triclinic ZnBiO(PO4) [P-1, no. 2], for T = 300 K by ML-r2SCAN -> median speed (heat carriers) 2.3 km/s